a-Se-Te-As (18 at.% Te and 15 at.% As, balance Se)
functional: ML-r2SCAN with HSE06's shift
remark: a learned potential made the glass; this method failed a lab check
predicted Tauc gap: 1.1 eV

amorphous Si69Se27Ti4 oxide
functional: ML-r2SCAN with HSE06's shift
remark: a learned potential made the glass; this method failed a lab check
predicted Tauc gap: 4.8 eV

a-Si31.9Ca9.5O28.7N29.8
functional: ML-r2SCAN with HSE06's shift
remark: a learned potential made the glass; this method failed a lab check
predicted Tauc gap: 5.1 eV

a-Te-Ga-Sb-Si (29 at.% Ga, 11 at.% Sb and 8 at.% Si, balance Te)
functional: ML-r2SCAN with HSE06's shift
remark: a learned potential made the glass; this method failed a lab check
predicted Tauc gap: 0.9 eV

amorphous lead phosphorus oxide (Pb0.55P0.45O1.675)
functional: ML-r2SCAN with HSE06's shift
remark: a learned potential made the glass; this method failed a lab check
predicted Tauc gap: 4.0 eV

a-Te-Sb-As (6 at.% Sb and 5 at.% As, balance Te)
functional: ML-r2SCAN with HSE06's shift
remark: a learned potential made the glass; this method failed a lab check
predicted Tauc gap: 0.5 eV

a-Sr-Si-O (cation ratio Sr:Si = 83:17)
functional: ML-r2SCAN with HSE06's shift
remark: a learned potential made the glass; this method failed a lab check
predicted Tauc gap: 4.3 eV

a-Si23.4Ba13.7Mg3.2O52N7.8
functional: ML-r2SCAN with HSE06's shift
remark: a learned potential made the glass; this method failed a lab check
predicted Tauc gap: 5.3 eV

a-S-Ca-Se-In (36 at.% Ca, 14 at.% Se and 6 at.% In, balance S)
functional: ML-r2SCAN with HSE06's shift
remark: a learned potential made the glass; this method failed a lab check
predicted Tauc gap: 2.9 eV

amorphous Si70Ba17Sr13 oxide
functional: ML-r2SCAN with HSE06's shift
remark: a learned potential made the glass; this method failed a lab check
predicted Tauc gap: 6.3 eV

a-Se-Al-Te (42 at.% Al and 15 at.% Te, balance Se)
functional: ML-r2SCAN with HSE06's shift
remark: a learned potential made the glass; this method failed a lab check
predicted Tauc gap: 2.1 eV

a-Se-Si-Ge-S (24 at.% Si, 10 at.% Ge and 9 at.% S, balance Se)
functional: ML-r2SCAN with HSE06's shift
remark: a learned potential made the glass; this method failed a lab check
predicted Tauc gap: 2.1 eV

amorphous Al51Y49 oxide
functional: ML-r2SCAN with HSE06's shift
remark: a learned potential made the glass; this method failed a lab check
predicted Tauc gap: 5.7 eV

non-crystalline 41.2Ta2O5·26.9La2O3·16.8ZrO2·15.1TeO2
functional: ML-r2SCAN with HSE06's shift
remark: a learned potential made the glass; this method failed a lab check
predicted Tauc gap: 4.6 eV

a-Ta-Si-O (cation ratio Ta:Si = 88:12)
functional: ML-r2SCAN with HSE06's shift
remark: a learned potential made the glass; this method failed a lab check
predicted Tauc gap: 4.8 eV

a-Si32.5Hf1.4O62.8N3.3
functional: ML-r2SCAN with HSE06's shift
remark: a learned potential made the glass; this method failed a lab check
predicted Tauc gap: 6.4 eV

amorphous Al42Mo30Ti28 oxide
functional: ML-r2SCAN with HSE06's shift
remark: a learned potential made the glass; this method failed a lab check
predicted Tauc gap: 4.0 eV

amorphous calcium silicon oxide (Ca0.74Si0.26O1.26)
functional: ML-r2SCAN with HSE06's shift
remark: a learned potential made the glass; this method failed a lab check
predicted Tauc gap: 5.3 eV

a-Sb-S-Te-Si (13 at.% S, 8 at.% Te and 6 at.% Si, balance Sb)
functional: ML-r2SCAN with HSE06's shift
remark: a learned potential made the glass; this method failed a lab check
predicted Tauc gap: 0.3 eV

amorphous titanium hafnium phosphorus oxide (Ti0.51Hf0.31P0.18O2.09)
functional: ML-r2SCAN with HSE06's shift
remark: a learned potential made the glass; this method failed a lab check
predicted Tauc gap: 4.2 eV

a-Si35La4.3O29.1N31.6
functional: ML-r2SCAN with HSE06's shift
remark: a learned potential made the glass; this method failed a lab check
predicted Tauc gap: 4.9 eV

a-Si22.2Zr14.2O45.2N18.4
functional: ML-r2SCAN with HSE06's shift
remark: a learned potential made the glass; this method failed a lab check
predicted Tauc gap: 4.0 eV

amorphous Ge-doped TiO2 (23 cation % Ge)
functional: ML-r2SCAN with HSE06's shift
remark: a learned potential made the glass; this method failed a lab check
predicted Tauc gap: 4.1 eV

a-(Al0.57Sc0.43)2O3
functional: ML-r2SCAN with HSE06's shift
remark: a learned potential made the glass; this method failed a lab check
predicted Tauc gap: 5.8 eV

amorphous magnesium silicon scandium oxide (Mg0.53Si0.24Sc0.23O1.355)
functional: ML-r2SCAN with HSE06's shift
remark: a learned potential made the glass; this method failed a lab check
predicted Tauc gap: 5.7 eV

a-Se-Zn (18 at.% Zn, balance Se)
functional: ML-r2SCAN with HSE06's shift
remark: a learned potential made the glass; this method failed a lab check
predicted Tauc gap: 1.4 eV

a-Al25.8B16.2Ba1.7O39.4N16.9
functional: ML-r2SCAN with HSE06's shift
remark: a learned potential made the glass; this method failed a lab check
predicted Tauc gap: 5.2 eV

a-Ge-S-N (39 at.% S and 8 at.% N, balance Ge)
functional: ML-r2SCAN with HSE06's shift
remark: a learned potential made the glass; this method failed a lab check
predicted Tauc gap: 0.8 eV

a-Ge-Se-Te-Sb (21 at.% Se, 19 at.% Te and 18 at.% Sb, balance Ge)
functional: ML-r2SCAN with HSE06's shift
remark: a learned potential made the glass; this method failed a lab check
predicted Tauc gap: 0.4 eV

amorphous tantalum magnesium gallium hafnium oxide (Ta0.47Mg0.28Ga0.2Hf0.05O1.855)
functional: ML-r2SCAN with HSE06's shift
remark: a learned potential made the glass; this method failed a lab check
predicted Tauc gap: 4.9 eV

a-Te-As-Si (38 at.% As and 15 at.% Si, balance Te)
functional: ML-r2SCAN with HSE06's shift
remark: a learned potential made the glass; this method failed a lab check
predicted Tauc gap: 0.9 eV

a-Ti-Hf-Bi-O (cation ratio Ti:Hf:Bi = 82:9:9)
functional: ML-r2SCAN with HSE06's shift
remark: a learned potential made the glass; this method failed a lab check
predicted Tauc gap: 3.9 eV